Estimates, from a fitted model

For each compound: ML-estimated band gap [eV]; ML-estimated melting temperature T_m [K]; ML-estimated highest zone-centre phonon frequency [cm⁻¹]; ML-estimated bulk modulus [GPa]
BaSn0.94Pb0.06S2 | 2.21 1253 291 34
Zn0.05In0.96Te0.04As0.95 | 0.58 1126 225 58
BiHoTe3 | 0.22 1328 153 37
Nb3.92Sb0.08O5 | 0.10 2080 679 210
Sm2Ge0.98Si0.02B2O8 | 5.71 1732 1166 170
SrTi4Fe3O12 | 1.53 1774 752 200
Si(SO3)2 | 6.77 594 1176 24
KNdGeS4 | 3.16 1281 418 27
Ca0.87Sr0.13MoO4 | 4.42 1716 887 79
K3Ta3B2S1.2O10.8 (P-62m) | 3.46 1498 1318 110
AgScZr0.25Ti0.75O4 | 2.97 1622 773 140
MnSiP2 | 1.54 1370 499 80
Tb4AlPS9 | 2.45 1542 511 68
SrEr2Al2GeS9 | 2.94 1395 477 57
Mg12Be2Ag3Bi3Se20 | 1.55 1267 427 49
Zn3CdTe4 | 2.00 1356 186 47
CsH(BrO3)2 | 5.30 500 1341 16
SnCd6As4F6 | 1.66 1006 326 61
PtBCrO4 (Pnma) | 2.38 1744 1130 200
Be0.18Cd0.82O | 2.58 1609 651 140
Ba3Er2(PSe4)4 | 2.17 1183 444 29
B0.7Al0.3P | 2.05 1965 745 140
Ba1.4NbNdO6Sr0.6 | 3.90 2318 783 130
Cs2TlBiBr6 (Fm-3m) | 2.13 851 167 17